Estimates, from a fitted model

# ML-estimated modulus of compression [gigapascals]; ML-estimated enthalpy of formation from the elements [eV atom⁻¹]
Cu0.54Ag0.06In0.2Ga0.2, 100 -0.08
Ga6P, 59 -0.13
CdMgGe2O6 [C2/c], 110 -2.12
NiPb$_{2}$, 71 -0.02
FeRh$_{2}$O$_{4}$, 190 -1.14
Fe$_{3}$Sb, 100 -0.03
Pb$_{0.05}$Si$_{0.95}$S$_{0.81}$, 31 -0.48
Al$_{8}$Se, 72 -0.18
PrMo$_{4}$Sb$_{12}$, 90 -0.23
Ti$_{2}$CSe, 170 -1.21
Bi$_{4.5}$In$_{0.5}$Ti$_{5}$O$_{17.05}$, 110 -2.41
orthorhombic Cu$_{7}$W$_{3}$ [Cmce], 200 0.17
Sr$_{2}$Sc$_{2}$Ga$_{4}$O$_{11}$, 130 -2.93
cubic Fe$_{1.82}$Mg$_{0.18}$GeO$_{4}$ [Fd$\bar{3}$m], 180 -1.81
Fe$_{0.846}$Pr$_{0.094}$O, 150 -1.73
cubic Ni$_{4}$Sb$_{10.48}$Sn$_{1.52}$ [Im$\bar{3}$], 90 -0.19